Surrogate-model predictions

1. wurtzite AlN, H interstitial and substitutional As on the N site side by side: estimated HSE06 binding energy (positive if they attract) (Fermi level at the conduction band's bottom) 0.28 eV
2. 4H-SiC, one Nb atom in place of a host Si atom paired with interstitial Be at nearest-neighbour distance: ML-predicted HSE06 (remark: shallow levels aren't counted) transition level above valence band (+3/+2) 0.67 eV
3. m-HfO2, substitutional P on the Hf site paired with a single H interstitial at nearest-neighbour distance: ML-HSE06 binding energy for P_Hf(-1) + H_i(+1) → P_Hf–H_i(0) 1.88 eV
4. c-Si, Be atom at an interstitial site next to interstitial Ni: ML-HSE06 equilibrium binding energy at mid-gap 0.41 eV